# A fitted model's guesses for materials that may not exist (not first-principles results)

ML-r2SCAN with HSE06 band edges predicts that Va_P in Ca5P4 (Cmce) (in the growth that favours it most) (remark: further charges may be stable) has a formation energy (E_F = E_g/2) of 0.72 eV. ML-r2SCAN with HSE06 band edges gives Sn_V in Ta9VO25 (I-4) (in the growth that favours it most) (remark: further charges may be stable) a formation energy (E_F = E_g/2) of 1.24 eV. an ML model of the study of a defect (r2SCAN, against HSE06's band edges) gives P_Si in Ag6SiO4(SO4) (I41/amd) (remark: further charges may be stable) an energy of formation of the defect with the Fermi energy at the gap centre, in the growth limit that favours it of 0.42 eV. an ML model of the study of a defect (r2SCAN, against HSE06's band edges) gives interstitial Br in Ca3Al3SbSi2O14 (P321) (remark: further charges may be stable) an energy of formation of the defect with the Fermi energy at the gap centre, in the growth limit that favours it of 4.57 eV.